{"formula": "Sr2LaOsSe6", "sg": "P2_1/c", "xc": "ML-r2SCAN", "hole mass [m_e]": 1.39}